{"compound": "La2Zn3Pb", "space_group": "Fmmm, #69", "method": "ML-r²SCAN", "plasma frequency ω_p [eV]": 2.43}